A fitted model's guesses for possibly hypothetical materials (not calculations).

We ran ML-r²SCAN+rVV10 with HSE06 band edges on the tetragonal ZnGa₂Se₄(100)/orthorhombic SrBi₂Ta₂O₉(100) heterojunction and found that its valence band discontinuity ΔE_v (positive if higher in ZnGa₂Se₄) is 2.2 eV. When the monoclinic Ba₃As₁₄(001)/rhombohedral MoS₂(0001) heterojunction is calculated with ML-r²SCAN+rVV10 with HSE06 band edges, the valence band discontinuity ΔE_v (positive if higher in Ba₃As₁₄) is -0.1 eV. When the orthorhombic AlGaN₂(100) [wurtzite (11-20)]/monoclinic BiO₂(111̄) heterojunction is calculated with ML-r²SCAN+rVV10 with HSE06 band edges, the valence band discontinuity ΔE_v (positive if higher in AlGaN₂) is 0.9 eV. When Fm-3m NaCl(100) on P4/nmm BiOI(001) is calculated with ML-r²SCAN+rVV10 with HSE06 band edges, the valence band discontinuity ΔE_v (positive if higher in NaCl) is -0.6 eV. We ran ML-r²SCAN+rVV10 with HSE06 band edges on the trigonal BaZnO₂(011̄2)/orthorhombic LaGaO₃(100) heterojunction and found that its valence band discontinuity ΔE_v (positive if higher in BaZnO₂) is 0.7 eV. We ran ML-r²SCAN+rVV10 with HSE06 band edges on the monoclinic Sr₂B₂O₅(001)/monoclinic ZrS₃(101̄) heterojunction and found that its valence band discontinuity ΔE_v (positive if higher in Sr₂B₂O₅) is -1.1 eV. When the orthorhombic ZnGeN₂(010)/orthorhombic Ca₃AsN(100) heterojunction is calculated with ML-r²SCAN+rVV10 with HSE06 band edges, the valence band discontinuity ΔE_v (positive if higher in ZnGeN₂) is -1.7 eV. When the orthorhombic CaCl₂(100)/SnSe(010) (Cmcm) heterojunction is calculated with ML-r²SCAN+rVV10 with HSE06 band edges, the valence band discontinuity ΔE_v (positive if higher in CaCl₂) is -4.3 eV.